Machine-learning estimates, not calculations

According to ML-predicted r2SCAN, oxygen hopping between interstitial positions in 3C-silicon carbide (-2 charge state) has a migration barrier of 2.86 eV.

At the ML-predicted HSE06 level, a sodium interstitial complexed with a substitutional niobium impurity at the zirconium site (Naᵢ–Nb_Zr) in monoclinic zirconia (space group P2₁/c, No. 14) shows a pairing energy (energy cost of separating the pair) for neutral defects of 1.15 eV.

At the ML-predicted HSE06 level, a substitutional calcium impurity at the gallium site complexed with a substitutional arsenic impurity at the oxygen site (Ca_Ga–As_O) in beta-gallium oxide (space group C2/m, No. 12) shows a pairing energy (energy cost of separating the pair) for As_O′ + Ca_Ga′ → (As_O-Ca_Ga)′′ of -0.72 eV.

According to ML-estimated r2SCAN, indium hopping between interstitial positions in monoclinic hafnium oxide (+3 charge state) has a migration barrier of 2.36 eV.

At the surrogate HSE06 level, a substitutional molybdenum impurity at the aluminum site complexed with a substitutional hafnium impurity at the aluminum site (Mo_Al–Hf_Al) in sapphire (alumina) shows a pairing energy (energy cost of separating the pair) for Fermi level at the conduction band minimum of 1.4 eV.